Surrogate-model predictions

We ran ML-DFT (r2SCAN) on amorphous SiO2/HfO2 with an oxide layer of 75% Pb and 25% Th (remark: a learned potential made the glass; this method failed a lab check; the HfO2 is largely crystalline) and found that its threshold shift is -0.74 V.
We ran ML-DFT (r2SCAN) on amorphous SiO$_{2}$/HfO$_{2}$ with a mixed-oxide dipole layer (50% Rb, 50% Ti) (remark: a learned potential made the glass; this method failed a lab check; the HfO2 is largely crystalline) and found that its threshold shift is -1.13 V.
We ran ML-DFT (r2SCAN) on amorphous SiO$_{2}$/HfO$_{2}$ with a mixed-oxide dipole layer (50% In, 50% Mg) (remark: a learned potential made the glass; this method failed a lab check; the HfO2 is largely crystalline) and found that its threshold shift is -0.27 V.
When amorphous SiO$_{2}$/HfO$_{2}$ with a mixed-oxide dipole layer (75% Ba, 25% Lu) is calculated with ML-DFT (r2SCAN) (remark: a learned potential made the glass; this method failed a lab check; the HfO2 is largely crystalline), the threshold shift is -1.13 V.
When amorphous SiO$_{2}$/HfO$_{2}$ with a mixed-oxide dipole layer (75% Y, 25% Na) is calculated with ML-DFT (r2SCAN) (remark: a learned potential made the glass; this method failed a lab check; the HfO2 is largely crystalline), the threshold shift is -0.82 V.
We ran ML-DFT (r2SCAN) on amorphous SiO$_{2}$/HfO$_{2}$ with a mixed-oxide dipole layer (75% Ta, 25% Gd) (remark: a learned potential made the glass; this method failed a lab check; the HfO2 is largely crystalline) and found that its threshold shift is -0.17 V.
We ran ML-DFT (r2SCAN) on amorphous SiO2/HfO2 with an oxide layer of 75% Gd and 25% Ga (remark: a learned potential made the glass; this method failed a lab check; the HfO2 is largely crystalline) and found that its threshold shift is -0.35 V.
We ran ML-DFT (r2SCAN) on amorphous SiO2/HfO2 with an oxide layer of 75% Ca and 25% Zr (remark: a learned potential made the glass; this method failed a lab check; the HfO2 is largely crystalline) and found that its threshold shift is -0.69 V.
When amorphous SiO2/HfO2 with an oxide layer of 75% Th and 25% Gd is calculated with ML-DFT (r2SCAN) (remark: a learned potential made the glass; this method failed a lab check; the HfO2 is largely crystalline), the threshold shift is -0.40 V.
When amorphous SiO$_{2}$/HfO$_{2}$ with a mixed-oxide dipole layer (75% Ge, 25% Pm) is calculated with ML-DFT (r2SCAN) (remark: a learned potential made the glass; this method failed a lab check; the HfO2 is largely crystalline), the threshold shift is -0.18 V.
When amorphous SiO$_{2}$/HfO$_{2}$ with a mixed-oxide dipole layer (75% Nb, 25% Ti) is calculated with ML-DFT (r2SCAN) (remark: a learned potential made the glass; this method failed a lab check; the HfO2 is largely crystalline), the threshold shift is -0.20 V.
We ran ML-DFT (r2SCAN) on amorphous SiO$_{2}$/HfO$_{2}$ with a mixed-oxide dipole layer (50% Sc, 50% Ca) (remark: a learned potential made the glass; this method failed a lab check; the HfO2 is largely crystalline) and found that its threshold shift is -0.52 V.
When amorphous SiO$_{2}$/HfO$_{2}$ with a mixed-oxide dipole layer (50% Li, 50% Mo) is calculated with ML-DFT (r2SCAN) (remark: a learned potential made the glass; this method failed a lab check; the HfO2 is largely crystalline), the threshold shift is -0.76 V.
When amorphous SiO$_{2}$/HfO$_{2}$ with a mixed-oxide dipole layer (75% Li, 25% Eu) is calculated with ML-DFT (r2SCAN) (remark: a learned potential made the glass; this method failed a lab check; the HfO2 is largely crystalline), the threshold shift is -0.77 V.
When amorphous SiO$_{2}$/HfO$_{2}$ with a mixed-oxide dipole layer (75% Mg, 25% Zr) is calculated with ML-DFT (r2SCAN) (remark: a learned potential made the glass; this method failed a lab check; the HfO2 is largely crystalline), the threshold shift is -0.28 V.
We ran ML-DFT (r2SCAN) on amorphous SiO2/HfO2 with an oxide layer of 75% Y and 25% Ce (remark: a learned potential made the glass; this method failed a lab check; the HfO2 is largely crystalline) and found that its threshold shift is -0.44 V.
When amorphous SiO$_{2}$/HfO$_{2}$ with a dipole layer of Tl oxide is calculated with ML-DFT (r2SCAN) (remark: a learned potential made the glass; this method failed a lab check; the HfO2 is largely crystalline), the threshold shift is -1.16 V.
We ran ML-DFT (r2SCAN) on the amorphous SiO$_{2}$/HfO$_{2}$ interface with 10.9×10¹⁴ cations per cm² (50% Be, 50% Sn) added as an oxide layer (remark: a learned potential made the glass; this method failed a lab check; the HfO2 is largely crystalline) and found that its threshold shift is 0.02 V.
We ran ML-DFT (r2SCAN) on amorphous SiO2/HfO2 with an oxide layer of 50% Ce and 50% Th (remark: a learned potential made the glass; this method failed a lab check; the HfO2 is largely crystalline) and found that its threshold shift is -0.46 V.
We ran ML-DFT (r2SCAN) on amorphous SiO$_{2}$/HfO$_{2}$ with a mixed-oxide dipole layer (50% Sr, 50% V) (remark: a learned potential made the glass; this method failed a lab check; the HfO2 is largely crystalline) and found that its threshold shift is -0.62 V.
When amorphous SiO$_{2}$/HfO$_{2}$ with a mixed-oxide dipole layer (50% B, 50% Ra) is calculated with ML-DFT (r2SCAN) (remark: a learned potential made the glass; this method failed a lab check; the HfO2 is largely crystalline), the threshold shift is -0.93 V.
We ran ML-DFT (r2SCAN) on amorphous SiO$_{2}$/HfO$_{2}$ with a mixed-oxide dipole layer (75% W, 25% Yb) (remark: a learned potential made the glass; this method failed a lab check; the HfO2 is largely crystalline) and found that its threshold shift is -0.14 V.
We ran ML-DFT (r2SCAN) on amorphous SiO2/HfO2 with an oxide layer of 50% Pr and 50% W (remark: a learned potential made the glass; this method failed a lab check; the HfO2 is largely crystalline) and found that its threshold shift is -0.38 V.
When amorphous SiO$_{2}$/HfO$_{2}$ with a dipole layer of Pb oxide is calculated with ML-DFT (r2SCAN) (remark: a learned potential made the glass; this method failed a lab check; the HfO2 is largely crystalline), the threshold shift is -0.91 V.
We ran ML-DFT (r2SCAN) on amorphous SiO$_{2}$/HfO$_{2}$ with a mixed-oxide dipole layer (50% Ce, 50% Yb) (remark: a learned potential made the glass; this method failed a lab check; the HfO2 is largely crystalline) and found that its threshold shift is -0.34 V.
When amorphous SiO$_{2}$/HfO$_{2}$ with a mixed-oxide dipole layer (50% Ga, 50% Nd) is calculated with ML-DFT (r2SCAN) (remark: a learned potential made the glass; this method failed a lab check; the HfO2 is largely crystalline), the threshold shift is -0.31 V.
When amorphous SiO$_{2}$/HfO$_{2}$ with a mixed-oxide dipole layer (50% Ac, 50% Ge) is calculated with ML-DFT (r2SCAN) (remark: a learned potential made the glass; this method failed a lab check; the HfO2 is largely crystalline), the threshold shift is -0.41 V.
We ran ML-DFT (r2SCAN) on amorphous SiO2/HfO2 with an oxide layer of 75% Sc and 25% Lu (remark: a learned potential made the glass; this method failed a lab check; the HfO2 is largely crystalline) and found that its threshold shift is -0.15 V.
We ran ML-DFT (r2SCAN) on amorphous SiO$_{2}$/HfO$_{2}$ with a mixed-oxide dipole layer (50% La, 50% Tm) (remark: a learned potential made the glass; this method failed a lab check; the HfO2 is largely crystalline) and found that its threshold shift is -0.46 V.
We ran ML-DFT (r2SCAN) on amorphous SiO$_{2}$/HfO$_{2}$ with a mixed-oxide dipole layer (75% Ba, 25% Tb) (remark: a learned potential made the glass; this method failed a lab check; the HfO2 is largely crystalline) and found that its threshold shift is -1.16 V.
We ran ML-DFT (r2SCAN) on amorphous SiO$_{2}$/HfO$_{2}$ with a mixed-oxide dipole layer (50% Ho, 50% Sr) (remark: a learned potential made the glass; this method failed a lab check; the HfO2 is largely crystalline) and found that its threshold shift is -0.81 V.
We ran ML-DFT (r2SCAN) on amorphous SiO2/HfO2 with an oxide layer of 75% Sn and 25% Ba (remark: a learned potential made the glass; this method failed a lab check; the HfO2 is largely crystalline) and found that its threshold shift is -0.44 V.